We used a machine-learned model to estimate what the named method would give for every value below; these are not calculations or measurements. Some random noise has been added.

Property: binding energy (separated minus paired, all defects neutral); system: the first-neighbour pair formed by the Ru-on-Ge substitution and the S interstitial in germanium; estimated HSE06 value: about 1.3 eV.
Modelling a vacancy whose nearest neighbours include three Mg in germanium with interstitial Nb attached (remark: all defects neutral) with estimated HSE06, one finds that the incremental interstitial binding energy is 2.4 eV.
The short answer is that the estimated HSE06 binding energy of the added interstitial for an interstitial O atom held at a vacancy with one S on neighbouring lattice sites in germanium (remark: all defects neutral) is 1.52 eV.
For Si (Fd-3m) containing the Ta interstitial attached to the vacancy-centred S4V cluster, the estimated HSE06 neutral-interstitial binding energy is about 1.12 eV.
Note on the nearest-neighbour configuration of N at an interstitial site and substitutional Cr on the Si site in SiGe, ordered as zinc blende (the real alloy is random) (remark: all defects neutral): defect-pair binding energy with estimated HSE06 is 2.05 eV.
